# Neural-network predictions (not calculations)

Calculations on amorphous Cu57Ta43 with ML-DFT-r2SCAN (remark: a learned potential made the glass) yield a density (d) of 13.01 g cm⁻³.
Calculations on amorphous Zn59Ga27Ge14 oxide with ML-r2SCAN+rVV10 (remark: a learned potential made the glass) yield a density (d) of 5.22 g cm⁻³.
With ML-r2SCAN+rVV10, we obtain for amorphous As33S53Se14 (remark: a learned potential made the glass) a density (d) of 3.23 g cm⁻³.
Calculations on a-Te49S34As17 with ML-r2SCAN+rVV10 (remark: a learned potential made the glass) yield a density (d) of 4.58 g cm⁻³.
With ML-r2SCAN+rVV10, we obtain for amorphous Sn69Hf31 oxide (remark: a learned potential made the glass) a density (d) of 7.43 g cm⁻³.
With ML-r2SCAN+rVV10, we obtain for a-Te69Ge16Se9Si6 (remark: a learned potential made the glass) a density (d) of 5.15 g cm⁻³.
With ML-r2SCAN+rVV10, we obtain for a-HfO2–La2O3–P2O5 (62.1 mol% HfO2, 24.8 mol% La2O3, 13.1 mol% P2O5) (remark: a learned potential made the glass) a density (d) of 6.83 g cm⁻³.
Calculations on a-Ge37Se33Ga30 with ML-r2SCAN+rVV10 (remark: a learned potential made the glass) yield a density (d) of 5.04 g cm⁻³.
With ML-r2SCAN+rVV10, we obtain for amorphous S33Ge7Ta60 (remark: a learned potential made the glass) a density (d) of 12.26 g cm⁻³.
Calculations on amorphous Si61B25P14 oxide with ML-r2SCAN+rVV10 (remark: a learned potential made the glass) yield a density (d) of 2.17 g cm⁻³.
Calculations on a-Se88Cu12 with ML-r2SCAN+rVV10 (remark: a learned potential made the glass) yield a density (d) of 4.44 g cm⁻³.
Calculations on amorphous In47Ga35Sn18 oxide with ML-r2SCAN+rVV10 (remark: a learned potential made the glass) yield a density (d) of 6.34 g cm⁻³.
Calculations on a-SnO2–Ga2O3–ZnO (72.6 mol% SnO2, 11.7 mol% Ga2O3, 15.6 mol% ZnO) with ML-r2SCAN+rVV10 (remark: a learned potential made the glass) yield a density (d) of 6.29 g cm⁻³.
Calculations on a-MgO–ZnO–In2O3–GeO2 (43.6 mol% MgO, 30.2 mol% ZnO, 11.7 mol% In2O3, 14.5 mol% GeO2) with ML-r2SCAN+rVV10 (remark: a learned potential made the glass) yield a density (d) of 4.89 g cm⁻³.
With ML-r2SCAN+rVV10, we obtain for amorphous Bi50Sr33Mg12Al5 oxide (remark: a learned potential made the glass) a density (d) of 6.43 g cm⁻³.
Calculations on a-Ge35Te29Sb19In17 with ML-r2SCAN+rVV10 (remark: a learned potential made the glass) yield a density (d) of 5.82 g cm⁻³.
With ML-r2SCAN+rVV10, we obtain for a-SiO2–B2O3–WO3–P2O5 (54.5 mol% SiO2, 16.4 mol% B2O3, 24.2 mol% WO3, 4.8 mol% P2O5) (remark: a learned potential made the glass) a density (d) of 3.08 g cm⁻³.
With ML-r2SCAN+rVV10, we obtain for a-Ge0.7Ti0.21Sr0.09O0.76N0.76 (remark: a learned potential made the glass) a density (d) of 4.53 g cm⁻³.
With ML-DFT-r2SCAN, we obtain for amorphous Zr55Ni39Al6 (remark: a learned potential made the glass) a density (d) of 7.10 g cm⁻³.
With ML-r2SCAN+rVV10, we obtain for amorphous La78B22 oxynitride with 30% N (remark: a learned potential made the glass) a density (d) of 5.82 g cm⁻³.
With ML-r2SCAN+rVV10, we obtain for a-S47Te38Si15 (remark: a learned potential made the glass) a density (d) of 3.64 g cm⁻³.
Calculations on amorphous Si65B35 oxynitride with 10% N with ML-r2SCAN+rVV10 (remark: a learned potential made the glass) yield a density (d) of 2.13 g cm⁻³.
Calculations on a-TiO2-GeO2 (molar ratio 79:21) with ML-r2SCAN+rVV10 (remark: a learned potential made the glass) yield a density (d) of 3.95 g cm⁻³.
With ML-r2SCAN+rVV10, we obtain for amorphous Hf73Co27 oxide (remark: a learned potential made the glass) a density (d) of 8.80 g cm⁻³.